Surrogate-model predictions

Compound	Symmetry	Case	Theory	Remark	Result
monoclinic HfO2	-	La in place of one Hf atom beside a F atom occupying an O site	ML-predicted HSE06	shallow levels aren't counted	energy of the +1/0 transition above the valence band top 0.51 eV
4H-SiC	-	one Co atom in an interstitial position immediately neighbouring a single O atom replacing C	ML-estimated HSE06	shallow levels aren't counted	thermodynamic 0/-1 level above the valence band 3.1 eV
SiGe, ordered as zinc blende (the real alloy is random)	-	As_Si-Ru_Si complex	ML-predicted HSE06	shallow levels aren't counted	ε(+1/0) above the valence band maximum 0.65 eV
anatase (TiO2)	-	S_O-Zr_Ti complex	estimated HSE06	shallow levels aren't counted	(+8/+6) level measured from the valence band maximum 1.16 eV
hafnon, HfSiO4	-	H_i-Ni_i pair	ML-predicted HSE06	shallow levels aren't counted	ε(+1/-1) above the valence band maximum 4.74 eV
β-Ga2O3	-	Cd on Ga's site next to interstitial Co	ML-predicted HSE06	shallow levels aren't counted	E(+2/+1) − E_VBM 0.38 eV
hexagonal La2O3	P-3m1	W_La substitutional defect in the first coordination shell of the P-on-O substitution	ML-predicted HSE06	shallow levels aren't counted	transition level above valence band (0/-1) 4.35 eV
θ-Al2O3	-	complex of indium replacing an aluminum atom and nitrogen in place of one oxygen atom	ML-HSE06	shallow levels aren't counted	+2/+1 thermodynamic level (from VBM) 0.45 eV
wurtzite GaN	-	complex of Nb at a site normally held by Ga and interstitial F at nearest-neighbour separation	ML-HSE06	shallow levels aren't counted	0/-1 level relative to the VBM 3.07 eV
wurtzite ZnO	-	N at an O site paired with an O_i interstitial	ML-HSE06	shallow levels aren't counted	+4/+3 charge-state transition energy above the VBM 0.16 eV
diamond	-	B substituting for C next to Ni at an interstitial site	ML-HSE06	shallow levels aren't counted	ε(0/-1) above the valence band maximum 3.59 eV
2H-AlN	-	substitutional C on the N sublattice next to Mn at an Al site	ML-HSE06	shallow levels aren't counted	+5/+1 thermodynamic level (from VBM) 0.09 eV
monoclinic ZrO2	-	Ta substituting for Zr immediately neighbouring one Ni atom in an interstitial position	ML-estimated HSE06	shallow levels aren't counted	E(+1/0) − E_VBM 4.45 eV
bixbyite In2O3	-	C substituting for In and the In monovacancy side by side	ML-predicted HSE06	shallow levels aren't counted	location of ε(0/-2) above the valence band edge 1.84 eV
tetragonal GeO2	-	H_i-K_i complex	ML-predicted HSE06	shallow levels aren't counted	transition level above valence band (+2/0) 3.64 eV
β-Si3N4	-	complex of Se on the N sublattice and a single Ba atom replacing Si at nearest-neighbour separation	surrogate HSE06	shallow levels aren't counted	-1/-3 charge-state transition energy above the VBM 5.61 eV